Surrogate-model predictions

According to surrogate hybrid DFT (HSE06), a Ca atom occupying an In lattice site next to a Ba atom occupying an In lattice site (Ca(In)–Ba(In)) in InGaZnO₄ (space group P2/m) (long-range-ordered alloy) has a binding energy (positive if they attract) (Ba_In(+1) + Ca_In(-1) → Ba_In–Ca_In(0)) of 0.64 eV.
At the ML-hybrid DFT (HSE06) level, Ca on Al's site next to Nb on Al's site in wurtzite AlN (space group P63mc) shows a binding energy (positive if they attract) (Ca_Al(-1) + Nb_Al(0) → Ca_Al–Nb_Al(-1)) of 0.18 eV.
According to ML-hybrid DFT (HSE06), a hafnium divacancy (v(Hf)–v(Hf)) in m-HfO₂ has a binding energy (positive if they attract) (between neutral defects) of 1.13 eV.
At the surrogate hybrid DFT (HSE06) level, a Zn atom occupying a La lattice site next to an As atom occupying an O lattice site (Zn(La)–As(O)) in hexagonal La₂O₃ shows a binding energy (positive if they attract) (Fermi level at mid-gap) of 1.35 eV.
At the ML-estimated hybrid DFT (HSE06) level, P on Ca's site next to Y on Ca's site in CaF2 (space group Fm-3m) shows a binding energy (positive if they attract) (Fermi level at mid-gap) of 0 eV.
At the surrogate hybrid DFT (HSE06) level, interstitial Cl next to interstitial F in 4H-SiC (space group P63mc) shows a binding energy (positive if they attract) (Cl_i(-1) + F_i(-1) → Cl_i–F_i(-2)) of 0.27 eV.
At the ML-hybrid DFT (HSE06) level, Cu at an interstitial site next to a S atom occupying an O lattice site (Cuᵢ–S(O)) in cubic Y₂O₃ shows a binding energy (positive if they attract) (between neutral defects) of 0.6 eV.
At the ML-estimated hybrid DFT (HSE06) level, a Sn atom occupying a B lattice site next to a B-on-N antisite (Sn(B)–B(N)) in BN (space group F4̄3m) shows a binding energy (positive if they attract) (B_N(+1) + Sn_B(+1) → B_N–Sn_B(+2)) of 1.13 eV.
At the estimated hybrid DFT (HSE06) level, a Se atom occupying an O lattice site next to a Hf atom occupying a Ga lattice site (Se(O)–Hf(Ga)) in monoclinic Ga₂O₃ shows a binding energy (positive if they attract) (between neutral defects) of -0.4 eV.
At the surrogate hybrid DFT (HSE06) level, K at an interstitial site next to N on a lattice site (Kᵢ–N(Ge)) in Ge shows a binding energy (positive if they attract) (N_Ge(-1) + K_i(+1) → N_Ge–K_i(0)) of 1.01 eV.
According to ML-estimated hybrid DFT (HSE06), a Ta atom occupying an Al lattice site next to a Ga atom occupying an Al lattice site (Ta(Al)–Ga(Al)) in α-Al₂O₃ has a binding energy (positive if they attract) (Ga_Al(-2) + Ta_Al(-1) → Ga_Al–Ta_Al(-3)) of 0.56 eV.
At the ML-predicted hybrid DFT (HSE06) level, a Ta atom occupying a W lattice site next to a Mg atom occupying a W lattice site (Ta(W)–Mg(W)) in 2H-WS₂ shows a binding energy (positive if they attract) (Mg_W(0) + Ta_W(-1) → Mg_W–Ta_W(-1)) of 0.32 eV.